Properties predicted by machine learning for possibly hypothetical materials

Ca2N/1L-GaTe was studied in ML-r2SCAN+rVV10, where its work per unit area to rigidly separate the interface equals 1.48 J m-2.
monolayer α-In2Se3 (tetrahedral In down) on WSi2(110) was studied in ML-r2SCAN+rVV10, where its work per unit area to rigidly separate the interface equals 1.67 J m-2.
Within ML-r2SCAN+rVV10, As(0001)/1L-Sb2Te3 is found to have a work per unit area to rigidly separate the interface of 0.29 J m-2.
Ru(0001)/1L-GeS was studied in ML-r2SCAN+rVV10, where its work per unit area to rigidly separate the interface equals 2.50 J m-2.
MoSi2(110)/1L-BiOBr was studied in ML-r2SCAN+rVV10, where its work per unit area to rigidly separate the interface equals 0.51 J m-2.
Ga(010)/1L-ZrS3 was studied in ML-r2SCAN+rVV10, where its work per unit area to rigidly separate the interface equals 0.88 J m-2.
Within ML-r2SCAN+rVV10, Td-WTe2/1L-ZrS2 is found to have a work per unit area to rigidly separate the interface of 0.27 J m-2.
Nb(110)/1L-PtS2 was studied in ML-r2SCAN+rVV10, where its work per unit area to rigidly separate the interface equals 5.05 J m-2.